Estimated by a model fitted to DFT

With ML-estimated HSE06, we obtain for a strontium-on-gallium substitution neighboring a calcium-on-gallium substitution in monoclinic gallium sesquioxide a binding energy (energy cost of separating the pair) for E_F at the CBM of -0.37 eV.

Calculations on a molybdenum-on-germanium substitution neighboring a potassium-on-germanium substitution in alpha-quartz germanium(IV) oxide (No. 152) with ML-HSE06 yield a binding energy (energy cost of separating the pair) for K_Ge⁻³ + Mo_Ge⁺¹ -> (K_Ge–Mo_Ge)⁻² of 2.22 eV.

With ML-HSE06, we obtain for a molybdenum-on-gallium substitution neighboring an aluminum-on-gallium substitution in zincblende gallium(III) antimonide (No. 216) a binding energy (energy cost of separating the pair) for E_F at midgap of 0.04 eV.

Calculations on a phosphorus-on-boron substitution neighboring a germanium-on-boron substitution in cubic boron nitride with estimated HSE06 yield a binding energy (energy cost of separating the pair) for neutral pair from neutral constituents of 0.94 eV.

With surrogate HSE06, we obtain for a fluorine interstitial defect neighboring niobium on a lattice site in diamond cubic elemental silicon a binding energy (energy cost of separating the pair) for Nb_Si⁺¹ + Fᵢ⁻¹ -> (Nb_Si–Fᵢ)⁰ of 1.18 eV.

Calculations on a silicon-on-zinc substitution neighboring a carbon-on-zinc substitution in wurtzite zinc monoxide (No. 186) with estimated HSE06 yield a binding energy (energy cost of separating the pair) for C_Zn⁰ + Si_Zn⁺² + e⁻ -> (C_Zn–Si_Zn)⁺¹ of 0.89 eV.

With ML-HSE06, we obtain for a vanadium interstitial defect neighboring a missing sulfur atom in zincblende zinc monosulfide a binding energy (energy cost of separating the pair) for E_F at the VBM of -1.21 eV.

Calculations on a titanium-on-zinc substitution neighboring a bromine-on-oxygen substitution in InGaZnO₄ (indium gallium zinc oxide) (No. 10) (an ordered alloy) with estimated HSE06 yield a binding energy (energy cost of separating the pair) for neutral pair from neutral constituents of -0.81 eV.